Estimates, from a fitted model

# ML-estimated photoelectric threshold [eV]; ML-estimated bulk modulus B [GPa]
BaTe₄, 5.1 26.6
Al₂V₄S₉, 6.0 102
K3Sb2I9, 5.9 12.6
tetragonal Sr₂PtO₂ (I4/mmm), 3.4 102
CdHg₃P₆C₆S₆Cl₂, 6.5 19.0
InS₀.₀₉₉Te₀.₈₉₁, 5.1 32.5
orthorhombic La₂I₃N (Ibam), 6.0 26.9